Predictions of a model fitted to DFT for real and hypothetical materials.

SrSnF (Cc) | ML-r2SCAN+rVV10 | hole effective mass mh*: 0.57 m0
Ca2ZnCoO2S2 (P3m1) | ML-DFT-r2SCAN | hole effective mass mh*: 6.6 m0
K4Au6S5 (C2/c) | ML-r2SCAN+rVV10, without spin-orbit coupling, averaged at 300 K, over all directions | mean hole effective mass mh*: 2.52 m0
Ac2FeAlO6 (R32) | ML-r2SCAN+U | hole effective mass mh*: 2.21 m0
BaMoSbO6 (P312) | ML-r2SCAN+U+rVV10 | hole effective mass mh*: 5.4 m0
Ga3AlSe4 (P63mc) | ML-r2SCAN+rVV10 | hole effective mass mh*: 0.45 m0
Zn2GaAsS2 (Cmc2_1) | ML-DFT-r2SCAN | hole effective mass mh*: 0.64 m0
Sc2SnO5 (Cc) | ML-r2SCAN+rVV10, averaged at 300 K | mean hole effective mass mh*: 3.4 m0